Calculated results with some random noise added

compound & case & functional & remark & trap level E_t − E_v (0/1-) [eV] \\
\hline
baddeleyite-type hafnium oxide & Al–Li defect pair (Al_Hf–Li_i) & approximate DFT-HSE06 & some electrons of Al_Hf–Li_i(-1) may be the host's own & 5.55 \\